compound & symmetry & system & theory & result \\
\hline
VCrIrC & Imma & - & ML-r2SCAN & spin polarisation of current -5 % \\
CaOs$_{2}$ & P6$_{3}$/mmc & - & ML-r2SCAN & interband ε2 (3 eV) 15.5 \\
Sc$_{4}$Co$_{2}$Ga$_{5}$ & P2/m & - & ML-r2SCAN & interband ε2 (1.25 eV) 30.3 \\
AlZn3Mo12Ir16 & P31m & - & ML-r2SCAN & interband ε2 (3 eV) 28.1 \\
Ti4AlP & I422 & - & ML-r2SCAN & interband ε2 (1 eV) 37.4 \\
CaSr$_{2}$MgTi$_{2}$O$_{8}$ & P-3m1 & at 300 K & ML-r2SCAN & frequency below which heat is carried (50%) 107 cm-1 \\
GaB$_{26}$As$_{27}$ & C2 & - & ML-r2SCAN & density 5.15 g/cm³ \\
Sc$_{5}$RhAg$_{2}$ & Pbam & - & ML-r2SCAN & lowest plasmon 12.1 eV \\
Ta$_{2}$Sb$_{2}$Se$_{7}$ & Imm2 & - & ML-r²SCAN+rVV10 & bulk over shear modulus 1.68 \\
V$_{3}$CrRu & C2/m & - & ML-r2SCAN & rms Fermi velocity 4.14 ×10⁵ m/s \\
Li$_{2}$ZnSeS & R3m & at 300 K & ML-r2SCAN & lattice thermal conductivity 9.5 W/(m K) \\
SrMnGeO$_{5}$ & C2/c & - & ML-HSE06 & predicted least direct gap 2.92 eV \\
C$_{14}$H$_{11}$NaO$_{4}$ & Cc & - & ML-r²SCAN + spin-orbit coupling & conduction spin splitting coefficient α 0.0146 eV Å \\
ordered VW$_{0.25}$Mo$_{0.75}$ & Pmmm & - & ML-r2SCAN & reflectance (450 nm) 57.2 % \\
YPtAuPd2 & I-4m2 & - & ML-r2SCAN & least unscreened plasma energy over polarisations 4.01 eV \\
FZn$_{4}$ & C2/m & - & ML-r2SCAN & states at Fermi level 0.154 per eV per atom \\
BiTiAsO$_{6}$ & P-31c & - & ML-r2SCAN & electron mass (in the ab plane) 0.82 m_e \\
NiCoCr$_{4}$O$_{8}$ & F-43m & - & ML-r2SCAN & zero point energy 74.6 meV/atom \\
Ni$_{5}$Sn & Cmmm & - & ML-r2SCAN & universal anisotropy index 0.80 \\
Hf$_{6}$V$_{4}$Ga$_{3}$Ge$_{7}$ & Amm2 & - & ML-r2SCAN & least unscreened plasma energy over polarisations 1.71 eV \\
MgCu$_{3}$Zn$_{3}$ & P6$_{3}$/m & - & ML-r2SCAN & resistivity times mean free path along best axis 8.0 ×10⁻¹⁶ Ω m² \\
BaMg$_{2}$Sb$_{2}$ & I4/mmm & - & ML-r²SCAN+rVV10 & volume 30.5 Å³/atom \\
Ac$_{2}$Th$_{2}$Zn$_{10}$Ni$_{2}$Ru & C2/m & - & ML-r2SCAN & interband ε2 (2 eV) 22.7 \\
CoVO$_{4}$ & I4$_{1}$md & - & ML-r2SCAN & zero point energy 80 meV/atom \\